{"compound": "C13H12FPO4", "space_group": "No. 2", "method": "ML-r2SCAN+rVV10 shifted to the HSE06 gap", "direct absorption at 589 nm [per μm]": 0.0}
{"compound": "Na2TiMnTl2I10", "space_group": "No. 8", "method": "ML-r2SCAN+U+rVV10 shifted to the HSE06 gap", "direct absorption at 589 nm [per μm]": 5.7}
{"compound": "Mg3Zn3SbAsN2", "space_group": "P2/m", "method": "ML-r2SCAN shifted to the HSE06 gap", "direct absorption at 589 nm [per μm]": 6.9}
{"compound": "strontium manganese chromium fluoride SrMn2CrF8", "space_group": "No. 65", "method": "ML-r2SCAN+U shifted to the HSE06 gap", "direct absorption at 589 nm [per μm]": 0.0}
{"compound": "C18H32Cl2N12O4Zn", "space_group": "P-1", "method": "ML-r2SCAN+rVV10 shifted to the HSE06 gap", "direct absorption at 589 nm [per μm]": 0.0}
{"compound": "NaAgHfTeO2", "space_group": "No. 74", "method": "ML-r2SCAN shifted to the HSE06 gap", "direct absorption at 589 nm [per μm]": 0.7}
{"compound": "Rb2AgAs", "space_group": "C2/c", "method": "ML-r2SCAN+rVV10 shifted to the HSE06 gap", "direct absorption at 589 nm [per μm]": 0.9}
{"compound": "Si8H4K2O4", "space_group": "No. 14", "method": "ML-r2SCAN+rVV10 shifted to the HSE06 gap", "direct absorption at 589 nm [per μm]": 0.0}
{"compound": "calcium lead fluoride Ca3PbF8", "space_group": "No. 166", "method": "ML-r2SCAN+rVV10 shifted to the HSE06 gap", "direct absorption at 589 nm [per μm]": 0.0}
{"compound": "Cs3KCa6Si3Cl2O13", "space_group": "No. 4", "method": "ML-r2SCAN+rVV10 shifted to the HSE06 gap", "direct absorption at 589 nm [per μm]": 0.0}
{"compound": "KLiCrO4", "space_group": "P3m1", "method": "ML-r2SCAN shifted to the HSE06 gap", "direct absorption at 589 nm [per μm]": 0.0}
{"compound": "K2PuVPb5Cl8", "space_group": "C2/m", "method": "ML-r2SCAN+U+rVV10 shifted to the HSE06 gap", "direct absorption at 589 nm [per μm]": 0.8}
{"compound": "CaBe3Si2O7", "space_group": "No. 15", "method": "ML-r2SCAN shifted to the HSE06 gap", "direct absorption at 589 nm [per μm]": 0.0}
{"compound": "lithium neptunium tantalum nitride Li2NpTaN4", "space_group": "No. 137", "method": "ML-r2SCAN shifted to the HSE06 gap", "direct absorption at 589 nm [per μm]": 3.6}
{"compound": "calcium mercury tin oxide CaHgSnO4", "space_group": "No. 74", "method": "ML-r2SCAN shifted to the HSE06 gap", "direct absorption at 589 nm [per μm]": 0.0}
{"compound": "Li5UCuCN2Cl2", "space_group": "No. 71", "method": "ML-r2SCAN shifted to the HSE06 gap", "direct absorption at 589 nm [per μm]": 0.3}